Machine-learning estimates, not calculations

Formula	Theory	Remark	Result
Ca2Si(100) with a PbTe(100) overlayer	ML-estimated r²SCAN+rVV10	-	ideal work of separation (W_sep) 0.89 J/m²
MgSe(100) with a Sc5Si3(10-10) overlayer	ML-estimated r²SCAN+rVV10	this method failed a lab check: work of separation	ideal work of separation (W_sep) 1.36 J/m²
Tc(0001) with an YNi2(111) overlayer	ML-estimated r²SCAN+rVV10	-	ideal work of separation (W_sep) 3.63 J/m²
P2/c InNbO4(110) on Pnma GdGaO3(100)	ML-estimated r²SCAN+rVV10	-	ideal work of separation (W_sep) 2.35 J/m²
CuInS2(101) with a Nb4AlC3(0001) overlayer	ML-estimated r²SCAN+rVV10	this method failed a lab check: work of separation	ideal work of separation (W_sep) 3.02 J/m²
FeCo(110) with a body-centered cubic W(111) overlayer	ML-estimated r²SCAN+rVV10	-	ideal work of separation (W_sep) 4.64 J/m²
interface between Hf(0001) and Pd2Si(0001)	ML-estimated r²SCAN+rVV10	this method has passed no lab check, and failed one on pairs that react	separation work 4 J/m²
Pnma SrNbO3(010) on I4/mmm Pt2Si(112)	ML-estimated r²SCAN+rVV10	-	ideal work of separation (W_sep) 2.52 J/m²
Fddd Ag2SO4(001) on I4/mmm Rb2HgO2(001)	ML-estimated r²SCAN+rVV10	-	ideal work of separation (W_sep) 0.4 J/m²
Be(0001) with a Fe(111) overlayer	ML-estimated r²SCAN+rVV10	-	ideal work of separation (W_sep) 4.1 J/m²
Cmcm CaTi2O4(010) on I4/mmm In(001)	ML-estimated r²SCAN+rVV10	-	ideal work of separation (W_sep) 1.31 J/m²
Cmc21 Rb2Se3(110) on P-3m1 Nd2O2Se(0001)	ML-estimated r²SCAN+rVV10	-	ideal work of separation (W_sep) 0.62 J/m²
WTe2(001) with a NiSi(001) overlayer	ML-estimated r²SCAN+rVV10	-	ideal work of separation (W_sep) 0.72 J/m²
LaPd3(100) with a Mn2Au(001) overlayer	ML-estimated r²SCAN+rVV10	-	ideal work of separation (W_sep) 3.41 J/m²
Fe3Al(100) with a TiN(100) overlayer	ML-estimated r²SCAN+rVV10	-	ideal work of separation (W_sep) 4.1 J/m²
ZrGeO4(112) with a Ta3B2(100) overlayer	ML-estimated r²SCAN+rVV10	this method failed a lab check: work of separation	ideal work of separation (W_sep) 3.39 J/m²
Ba2BiSbO6(11-20) with a TiRu(110) overlayer	ML-estimated r²SCAN+rVV10	this method failed a lab check: work of separation	ideal work of separation (W_sep) 3.33 J/m²
Fm-3m TbAs(100) on Im-3m Na(110)	ML-estimated r²SCAN+rVV10	-	ideal work of separation (W_sep) 0.83 J/m²
Cs2TeCl6(110) with a RbErO2(10-14) overlayer	ML-estimated r²SCAN+rVV10	-	ideal work of separation (W_sep) 0.42 J/m²
CdSnAs2(100) with a FePt(001) overlayer	ML-estimated r²SCAN+rVV10	this method failed a lab check: work of separation	ideal work of separation (W_sep) 2.32 J/m²
interface between Fe(110) and RuB2(110)	ML-estimated r²SCAN+rVV10	this method has passed no lab check, and failed one on pairs that react	separation work 4.64 J/m²
LiAlSi(100) with a BeTe(110) overlayer	ML-estimated r²SCAN+rVV10	-	ideal work of separation (W_sep) 0.91 J/m²
ScAl3(110) with a SrPd2(110) overlayer	ML-estimated r²SCAN+rVV10	-	ideal work of separation (W_sep) 3.28 J/m²
TeO2(101) with a ScSb(100) overlayer	ML-estimated r²SCAN+rVV10	this method failed a lab check: work of separation	ideal work of separation (W_sep) 1.13 J/m²
TmMg(100) with a PtGe(011) overlayer	ML-estimated r²SCAN+rVV10	-	ideal work of separation (W_sep) 3.35 J/m²
I4/mcm Mo5Ge3(100) on I-42d SiO2(110)	ML-estimated r²SCAN+rVV10	this method failed a lab check: work of separation	ideal work of separation (W_sep) 1.8 J/m²
R-3m PdCoO2(01-12) on P4/mmm Sr2Nb5O9(001)	ML-estimated r²SCAN+rVV10	-	ideal work of separation (W_sep) 1.77 J/m²
P63/m Si3N4(10-10) on P-62m CaP(10-10)	ML-estimated r²SCAN+rVV10	-	ideal work of separation (W_sep) 3.09 J/m²
Cu3VSe4(110) with a NbRh3(100) overlayer	ML-estimated r²SCAN+rVV10	this method failed a lab check: work of separation	ideal work of separation (W_sep) 2.01 J/m²
DyNiSb(100) with a TiAlN2(001) [rock salt (100)] overlayer	ML-estimated r²SCAN+rVV10	this method failed a lab check: work of separation	ideal work of separation (W_sep) 2.23 J/m²
interface between Ag(001) and VN(001)	ML-estimated r²SCAN+rVV10	this method has passed no lab check, and failed one on pairs that react	separation work 1.4 J/m²
TiAl3(112) with a Ti2AlN(0001) overlayer	ML-estimated r²SCAN+rVV10	-	ideal work of separation (W_sep) 3.95 J/m²